Estimated by a model fitted to DFT

a L12 ScRh₃ (110)/body-centered tetragonal In (110) junction was studied in ML-predicted r²SCAN+rVV10, where its work of separation equals 3.32 J m⁻².

an orthorhombic Pd₇Se₄ (010)/hexagonal Ti (0001) junction was studied in ML-predicted r²SCAN+rVV10, where its work of separation equals 4.04 J m⁻².

Within ML-predicted r²SCAN+rVV10, a trigonal CaZn₂P₂ (101̄1)/trigonal CaZn₂As₂ (101̄1) junction is found to have a work of separation of 1.29 J m⁻².

Pnma SrRuO3(100) on R-3m Ba3V2O8(01-12) was studied in ML-predicted r²SCAN+rVV10 (remark: this method failed a lab check: work of separation), where its work of separation equals 1.27 J m⁻².